At the ML-DFT-r2SCAN level, a (011) slab of CsAgZn<sub>2</sub>P<sub>2</sub>S<sub>6</sub> [I222] shows an ionization potential (IP) of 5.0 eV.